Properties predicted by machine learning for possibly hypothetical materials

When LaGa4Ni19Sb3 (P4/mmm) is calculated with ML-DFT-r2SCAN, the resistivity times mean free path along best axis is 22.0 ×10⁻¹⁶ Ω m². When Sc4BGeAs (C2/m) is calculated with ML-DFT-r2SCAN, the resistivity times mean free path along best axis is 53.5 ×10⁻¹⁶ Ω m². We ran ML-DFT-r2SCAN on Mg2Ni2InAl (P-6m2) and found that its resistivity times mean free path along best axis is 10.0 ×10⁻¹⁶ Ω m². When Ni3Ir3Cu2 (C2/m) is calculated with ML-DFT-r2SCAN, the resistivity times mean free path along best axis is 8.8 ×10⁻¹⁶ Ω m². We ran ML-DFT-r2SCAN on Ra3Pt13 (Amm2) and found that its resistivity times mean free path along best axis is 13.1 ×10⁻¹⁶ Ω m². When Sr8Ta2AlGaAg (C2) is calculated with ML-DFT-r2SCAN, the resistivity times mean free path along best axis is 43.1 ×10⁻¹⁶ Ω m². We ran ML-DFT-r2SCAN on Mn2RhPt9 (P4/mmm) and found that its resistivity times mean free path along best axis is 8.5 ×10⁻¹⁶ Ω m². When CoIr4Ag3 (Pmmm) is calculated with ML-DFT-r2SCAN, the resistivity times mean free path along best axis is 7.3 ×10⁻¹⁶ Ω m². When Ba40CrIn14Ga2Ir7 (P-62m) is calculated with ML-DFT-r2SCAN, the resistivity times mean free path along best axis is 61.0 ×10⁻¹⁶ Ω m². We ran ML-r2SCAN+rVV10 on Ca6P5 (C2/m) and found that its resistivity times mean free path along best axis is 32.8 ×10⁻¹⁶ Ω m². When Ta3Mo2Ir (P4/mmm) is calculated with ML-DFT-r2SCAN, the resistivity times mean free path along best axis is 11.3 ×10⁻¹⁶ Ω m². We ran ML-DFT-r2SCAN on Y3Ni4 (R-3) and found that its resistivity times mean free path along best axis is 21.7 ×10⁻¹⁶ Ω m².